AgLa2OsO6 (silver lanthanum osmium oxide) in P2_1/c, monoclinic, at 300 K by ML-r2SCAN meta-GGA → lattice thermal conductivity (k_L) 1.81 W/(m K)
CsErMo2O8 (cesium erbium molybdenum oxide) in P2/c, monoclinic, at 300 K by ML-r2SCAN meta-GGA → lattice thermal conductivity (k_L) 1.10 W/(m K)